Estimated by a model fitted to DFT

{"formula": "Ba₂Nb₅O₉(001) covered by TiAlN₂(110) [rock salt (100)]", "xc": "ML-estimated r2SCAN+rVV10", "work of separation [J m-2]": 2.91}
{"formula": "Pm-3m VIr3(110) on Pnma ZrGe(001)", "xc": "ML-estimated r2SCAN+rVV10", "work of separation [J m-2]": 4.08}
{"formula": "P-6m2 MoC(10-10) on P212121 As2O5(100)", "xc": "ML-estimated r2SCAN+rVV10", "remark": "this method failed a lab check: work of separation", "work of separation [J m-2]": 1.92}
{"formula": "Nb₅Si₃(110) covered by Ag(111)", "xc": "ML-estimated r2SCAN+rVV10", "work of separation [J m-2]": 2.73}
{"formula": "CaMoO₄(101) covered by TaO₂(110)", "xc": "ML-estimated r2SCAN+rVV10", "remark": "this method failed a lab check: work of separation", "work of separation [J m-2]": 1.01}
{"formula": "Ca(111)/orthorhombic perovskite-structured LaGaO₃(100)", "xc": "ML-estimated r2SCAN+rVV10", "remark": "this method failed a lab check: a work of adhesion's change between two substrates", "work of separation [J m-2]": 2.01}
{"formula": "Si(100) covered by LaRhO₃(001)", "xc": "ML-estimated r2SCAN+rVV10", "work of separation [J m-2]": 3.02}
{"formula": "WSe₂(0001) covered by fcc Co(111)", "xc": "ML-estimated r2SCAN+rVV10", "remark": "this method failed a lab check: work of separation", "work of separation [J m-2]": 0.92}
{"formula": "P-3m1 SrMg2Sb2(0001) on P-3m1 SnS2(0001)", "xc": "ML-estimated r2SCAN+rVV10", "work of separation [J m-2]": 0.44}
{"formula": "ScSb(100) covered by CoGe₂(111)", "xc": "ML-estimated r2SCAN+rVV10", "work of separation [J m-2]": 1.23}
{"formula": "Rh(111) on YF3(001) (β-YF3 structure)", "xc": "ML-estimated r2SCAN+rVV10", "remark": "this method failed a lab check: a work of adhesion's change between two substrates", "work of separation [J m-2]": 0.78}
{"formula": "TaB₂(101̄1) covered by Th(111)", "xc": "ML-estimated r2SCAN+rVV10", "work of separation [J m-2]": 3.01}
{"formula": "Ca(110) covered by TiSi₂(111) (Fddd)", "xc": "ML-estimated r2SCAN+rVV10", "work of separation [J m-2]": 2.1}
{"formula": "Mg₃Nb₆O₁₁(101̄0) covered by hexagonal MoTe₂(0001)", "xc": "ML-estimated r2SCAN+rVV10", "work of separation [J m-2]": 0.56}
{"formula": "R-3m As(0001) on I4/mmm Rb2CaH4(001)", "xc": "ML-estimated r2SCAN+rVV10", "remark": "this method failed a lab check: work of separation", "work of separation [J m-2]": 0.25}
{"formula": "SrTiO₃(110) covered by LaPt₂(110)", "xc": "ML-estimated r2SCAN+rVV10", "remark": "this method failed a lab check: work of separation", "work of separation [J m-2]": 1.63}
{"formula": "AlSb(110) covered by cubic GeTe(100)", "xc": "ML-estimated r2SCAN+rVV10", "work of separation [J m-2]": 0.67}
{"formula": "InGaSb₂(112) [zincblende (110)] covered by K₂S(110)", "xc": "ML-estimated r2SCAN+rVV10", "work of separation [J m-2]": 0.45}
{"formula": "Ce(111)/fluorite-structured CaF₂(111)", "xc": "ML-estimated r2SCAN+rVV10", "remark": "this method failed a lab check: a work of adhesion's change between two substrates", "work of separation [J m-2]": 0.66}
{"formula": "CsCuO(100) covered by Bi₄Si₃O₁₂(100)", "xc": "ML-estimated r2SCAN+rVV10", "work of separation [J m-2]": 0.73}
{"formula": "Nb₃Al₂C(110) covered by InBi(001)", "xc": "ML-estimated r2SCAN+rVV10", "work of separation [J m-2]": 1.8}
{"formula": "Ti₃AlN(110) covered by ZrGe₂(021)", "xc": "ML-estimated r2SCAN+rVV10", "work of separation [J m-2]": 3.79}
{"formula": "PrMg(110) covered by Zr(0001)", "xc": "ML-estimated r2SCAN+rVV10", "work of separation [J m-2]": 2.29}
{"formula": "P63/mmc Zr2InN(10-10) on P-3m1 ZrS2(0001)", "xc": "ML-estimated r2SCAN+rVV10", "remark": "this method failed a lab check: work of separation", "work of separation [J m-2]": 1.28}